Surrogate-model predictions

1. beta-Si3N4 in P63/m, Sb atom occupying a Si site paired with Zn at a Si site: surrogate HSE06 (remark: shallow levels aren't counted) energy of the +1/0 transition below the conduction band bottom 5.57 eV
2. 4H-SiC, nearest-neighbor pair of interstitial F and Mg in place of one C atom: estimated HSE06 binding energy of the neutral pair 3.18 eV
3. tetragonal SrTiO3, Ca substituting for Ti and Si occupying one Sr site side by side: ML-estimated HSE06 complex binding energy with E_F at the conduction band's bottom -0.02 eV
4. HfZrO4 in Pc, substitutional Al on the Hf sublattice next to W substituting for Hf, an ordered alloy: surrogate HSE06 binding energy (positive if they attract) (Al_Hf(-1) + W_Hf(+2) → Al_Hf–W_Hf(+1)) 0.68 eV
5. wurtzite GaN, nearest-neighbour pair of one H atom in an interstitial position and the Na_i defect: ML-estimated HSE06 (remark: shallow levels aren't counted) +2/0 level relative to the VBM 2.26 eV
6. Sc2O3, As_O–V_O pair carrying total charge +1, bixbyite: surrogate HSE06 long-range migration barrier 2.4 eV
7. zircon, ZrSiO4, As on O's site next to interstitial Cr: surrogate HSE06 binding energy of the complex formed via As_O(-1) + Cr_i(+1) → As_O–Cr_i(0) 1.28 eV
8. monoclinic HfO2 in P21/c, Ni on the Hf site next to interstitial O: ML-HSE06 binding energy of the 0 complex 1 eV
9. monoclinic ZrO2, Ni_i defect adjacent to the N_i defect: estimated HSE06 binding energy in the neutral charge state 1.59 eV
10. α-quartz SiO2 in P3221, single K interstitial directly beside Y on the Si sublattice: ML-HSE06 complex binding energy, Y_Si(+1) + K_i(+1) → Y_Si–K_i(+2) 0.33 eV
11. zinc-blende GaSb, vacancy on the gallium site beside oxygen on the antimony site: ML-HSE06 reaction energy gain for O_Sb(+1) + v_Ga(-3) → O_Sb–v_Ga(-2) 1.52 eV
12. α-Al2O3, fluorine interstitial beside a Zr_Al substitution: ML-predicted HSE06 (remark: shallow levels aren't counted) CBM-referenced depth of ε(-1/-2) 0.4 eV